A fitted model's guesses for real and hypothetical materials

calcium platinum silicide Ca3Pt3Si (C2/m)
functional: ML-r2SCAN
interband ε2 averaged over 800–2500 nm: 32.3

Ir-Pd-Cu compound IrPd5Cu2 (I4/mmm)
functional: ML-r2SCAN
interband ε2 averaged over 800–2500 nm: 68.4

Ti4CuAg (P4/mmm)
functional: ML-r2SCAN
interband ε2 averaged over 800–2500 nm: 37.5

Sr-Ni-Sn-Bi compound SrNi2SnBi (P4/nmm)
functional: ML-r2SCAN
interband ε2 averaged over 800–2500 nm: 27.5